According to ML-HSE06 hybrid DFT, Sr2MgIrO6 (P3) has an optical dielectric constant of 5.00.
At the ML-r²SCAN+rVV10 level, Na2In2GeSe6 (Cc) shows a valence-band hole effective mass of 1.45 m_0.
At the ML-r2SCAN meta-GGA level, Si3Ag2Al (Cmmm) shows a predicted bandgap of 0.00 eV.
According to ML-r²SCAN+rVV10 with HSE06 band edges, Zn on Sb's site in InSb (P63mc) (remark: further charges may be stable) has a (0/-) charge transition level above the VBM of 0.08 eV.
According to ML-r2SCAN meta-GGA, a neutral O vacancy in Rb2CdNp3O12 (C2/c) (O-rich) has a formation enthalpy of 1.23 eV.
According to ML-HSE06 hybrid DFT, Ca(NO3)2·2H2O (001) (P2_1/c) (from the bulk band edges) has an ionization potential of 9.14 eV.
According to ML-r²SCAN+rVV10, cubic K2PtCl6(110)/cubic Si(100), fit 2 (remark: this method failed a lab check) has a work per unit area to separate the interface into two free surfaces of 0.98 J m-2.
At the ML-r²SCAN+rVV10 level, bilayer TaTcTe4 (remark: this method failed a lab check) shows an energy per unit area required to separate the layers of 0.346 J m-2.